* graphite/monolayer PdSe2 junction: ML-r2SCAN+rVV10 with HSE06 band edges (remark: this method failed a lab check) n-type SBH 0.99 eV
* Cd(0001)/monolayer GaSe junction: ML-r2SCAN+rVV10 with HSE06 band edges (remark: this method failed a lab check) n-type SBH 0.51 eV
* Re(0001)/monolayer GaTe junction: ML-r2SCAN+rVV10 with HSE06 band edges (remark: this method failed a lab check) n-type SBH 0.56 eV
* ZrSiTe/monolayer BiOI junction: ML-r2SCAN+rVV10 with HSE06 band edges (remark: this method failed a lab check) n-type SBH 0.10 eV
* Pd(110)/monolayer PdSe2 junction: ML-r2SCAN+rVV10 with HSE06 band edges (remark: this method failed a lab check) n-type SBH 1.05 eV
* monolayer MoSSe (S side down) on NbN(100): ML-r2SCAN+rVV10 with HSE06 band edges (remark: this method failed a lab check) n-type SBH 0.31 eV
* Zn(10-10)/monolayer BiOCl junction: ML-r2SCAN+rVV10 with HSE06 band edges (remark: this method failed a lab check) n-type SBH -0.22 eV
* monolayer MoSe2 on Zr(10-10): ML-r2SCAN+rVV10 with HSE06 band edges (remark: this method failed a lab check) n-type SBH 0.84 eV
* ZrSiSe/monolayer ZrS3 junction: ML-r2SCAN+rVV10 with HSE06 band edges (remark: this method failed a lab check) n-type SBH 0.29 eV
* Zn(0001)/monolayer WSSe (S side down) junction: ML-r2SCAN+rVV10 with HSE06 band edges (remark: this method failed a lab check) n-type SBH 0.37 eV
* Ti3C2Cl2/monolayer phosphorene junction: ML-r2SCAN+rVV10 with HSE06 band edges (remark: this method failed a lab check) n-type SBH 0.72 eV
* Ta(110)/monolayer SnS junction: ML-r2SCAN+rVV10 with HSE06 band edges (remark: this method failed a lab check) n-type SBH 1.01 eV
* monolayer α-In2Se3 (tetrahedral In down) on Ti3C2Cl2: ML-r2SCAN+rVV10 with HSE06 band edges (remark: this method failed a lab check) n-type SBH 0.59 eV
* Ti(11-20)/monolayer h-BN junction: ML-r2SCAN+rVV10 with HSE06 band edges (remark: this method failed a lab check) n-type SBH 1.56 eV
* Co(10-10)/monolayer PdS2 junction: ML-r2SCAN+rVV10 with HSE06 band edges (remark: this method failed a lab check) n-type SBH 0.88 eV
* Pd(100)/monolayer Bi2Se3 junction: ML-r2SCAN+rVV10 with HSE06 band edges (remark: this method failed a lab check) n-type SBH -0.47 eV
* monolayer PtS2 on Td-MoTe2: ML-r2SCAN+rVV10 with HSE06 band edges (remark: this method failed a lab check) n-type SBH 0.71 eV
* In(001)/monolayer WS2 junction: ML-r2SCAN+rVV10 with HSE06 band edges (remark: this method failed a lab check) n-type SBH 0.48 eV
* Pt3Sn(111)/monolayer MoS2 junction: ML-r2SCAN+rVV10 with HSE06 band edges (remark: this method failed a lab check) n-type SBH 0.69 eV
* Sc(10-10)/monolayer WSi2N4 junction: ML-r2SCAN+rVV10 with HSE06 band edges (remark: this method failed a lab check) n-type SBH 0.10 eV
* Sb(01-12)/monolayer PdS2 junction: ML-r2SCAN+rVV10 with HSE06 band edges (remark: this method failed a lab check) n-type SBH 0.48 eV
* AuIn2(111)/monolayer WS2 junction: ML-r2SCAN+rVV10 with HSE06 band edges (remark: this method failed a lab check) n-type SBH 0.56 eV
* Rh(100)/monolayer GaSe junction: ML-r2SCAN+rVV10 with HSE06 band edges (remark: this method failed a lab check) n-type SBH 1.09 eV
* Ag(111)/monolayer GaSe junction: ML-r2SCAN+rVV10 with HSE06 band edges (remark: this method failed a lab check) n-type SBH 0.59 eV
* Al(110)/monolayer SnSe2 junction: ML-r2SCAN+rVV10 with HSE06 band edges (remark: this method failed a lab check) n-type SBH 0.43 eV
* Pd(110)/monolayer BiOI junction: ML-r2SCAN+rVV10 with HSE06 band edges (remark: this method failed a lab check) n-type SBH -0.23 eV
* Pb(100)/monolayer BiOCl junction: ML-r2SCAN+rVV10 with HSE06 band edges (remark: this method failed a lab check) n-type SBH -0.30 eV
* monolayer α-In2Se3 (octahedral In down) on NiAl(110): ML-r2SCAN+rVV10 with HSE06 band edges (remark: this method failed a lab check) n-type SBH -0.15 eV
* monolayer SnO on NiAl(110): ML-r2SCAN+rVV10 with HSE06 band edges (remark: this method failed a lab check) n-type SBH 1.41 eV
* monolayer SnO on Rh(110): ML-r2SCAN+rVV10 with HSE06 band edges (remark: this method failed a lab check) n-type SBH 2.12 eV
* Au(111)/monolayer SnSe2 junction: ML-r2SCAN+rVV10 with HSE06 band edges (remark: this method failed a lab check) n-type SBH 0.04 eV